Calculated results with some random noise added

We ran approximate DFT-r2SCAN on Be migration by the interstitial mechanism in WSe2 (space group P63/mmc) (bulk 2H, charge +2) and found that its migration barrier in the (0 0 1) plane is 1.15 eV.
When O-vacancy-assisted migration of O-site C in wurtzite BeO (space group P63mc, #186) (neutral charge state) is calculated with approximate DFT-HSE06, the migration barrier in the (0 0 1) plane is 3.15 eV.
When La hopping between interstitial positions in monoclinic HfO2 (space group P21/c, #14) (3+ charge state) is calculated with approximate DFT-HSE06 (remark: In r2SCAN a form with the displaced host atom further from the guest, or the host further rearranged, lies up to 0.1 eV below the lowest compact form), the E_mig along [1 1 0] is 1.94 eV.
We ran approximate DFT-r2SCAN on Au-vacancy-assisted migration of Au-site Re in Au and found that its 3D migration barrier is 1.11 eV.